According to ML-DFT-r2SCAN, amorphous Al55Sb29La16 oxide (remark: a learned potential made the glass) has an energy of formation of -2.82 eV atom⁻¹.